Rough figures, taken from calculations and perturbed at random

Crystal & Symmetry & System & Functional & Remark & Result \\
\hline
4H-SiC & - & fluorine in place of one carbon atom paired with a carbon vacancy & approximate HSE06 & - & +2/+1 ionization level above the VBM 0.9 eV \\
HfZrO4 & Pc & La on Hf's site next to interstitial H, an ordered alloy & approximate HSE06 & - & transition level for +1/0 relative to the VBM 0.07 eV \\
monoclinic HfO2 & P21/c & Ca_Hf-Y_Hf complex & approximate HSE06 & the host may rearrange around Ca_Hf–Y_Hf(0); the host may rearrange around Ca_Hf–Y_Hf(-1) & 0/-1 ionization level above the VBM 1.06 eV \\
monoclinic Ga2O3 & - & nearest-neighbor pair of interstitial H and substitutional S on the O sublattice & approximate HSE06 & at or just beyond a band edge in HSE06 & thermodynamic +1/-1 level above the valence band 4.93 eV \\